Surrogate-model predictions

{"compound": "monoclinic HfO2", "system": "Al-Fe pair (Al_Hf–Fe_i)", "method": "ML-hybrid DFT (HSE06)", "remark": "shallow levels aren't counted", "ε(+/0) − Ev [eV]": 2.83}
{"compound": "wurtzite GaN", "space_group": "P6_3mc", "system": "O-Ga pair (O_N–Ga_i)", "method": "estimated hybrid DFT (HSE06)", "remark": "shallow levels aren't counted", "ε(4+/2+) − Ev [eV]": 1.2}
{"compound": "A-La2O3", "system": "La-Sc pair (LaO–ScLa)", "method": "ML-predicted hybrid DFT (HSE06)", "remark": "shallow levels aren't counted", "ε(3+/+) − Ev [eV]": 3.13}
{"compound": "wurtzite ZnO", "space_group": "P6_3mc", "system": "Ca-N pair (Ca_Zn–N_i)", "method": "ML-estimated hybrid DFT (HSE06)", "remark": "shallow levels aren't counted", "ε(2+/+) − Ev [eV]": 0.45}
{"compound": "cubic C", "space_group": "Fd-3m", "system": "B-Co pair (BC–CoC)", "method": "ML-predicted hybrid DFT (HSE06)", "remark": "shallow levels aren't counted", "ε(+/0) − Ev [eV]": 1.51}
{"compound": "alpha-Al2O3", "space_group": "R-3c", "system": "Ti-Mn pair (Ti_Al–Mn_i)", "method": "estimated hybrid DFT (HSE06)", "remark": "shallow levels aren't counted", "ε(0/−) − Ev [eV]": 6.28}
{"compound": "monoclinic ZrO2", "system": "In-Te pair (InZr–TeO)", "method": "ML-predicted hybrid DFT (HSE06)", "remark": "shallow levels aren't counted", "ε(+/−) − Ev [eV]": 2.13}
{"compound": "2H-MoS2", "space_group": "P6_3/mmc", "system": "Ag-Nb pair (AgMo–NbMo)", "method": "ML-estimated hybrid DFT (HSE06)", "remark": "shallow levels aren't counted", "ε(−/2−) − Ev [eV]": 0.83}
{"compound": "bixbyite In2O3", "space_group": "Ia-3", "system": "Fe-Si pair (FeIn–SiIn)", "method": "estimated hybrid DFT (HSE06)", "remark": "shallow levels aren't counted", "ε(+/0) − Ev [eV]": 2.13}
{"compound": "beta-Ga2O3", "system": "As-Mn pair (As_Ga–Mn_i)", "method": "surrogate hybrid DFT (HSE06)", "remark": "shallow levels aren't counted", "ε(5+/4+) − Ev [eV]": 0.78}